Estimates for ideal, clean interfaces

- ThRh3(111) (Pm-3m) grown on TmAu(100) (Pm-3m): ML-r2SCAN+rVV10 work of separation 3.5 J m-2
- ScNi2(111) (Fd-3m) grown on CaCd2P2(0001) (P-3m1): ML-r2SCAN+rVV10 (remark: this method failed a lab check: work of separation) work of separation 2.3 J m-2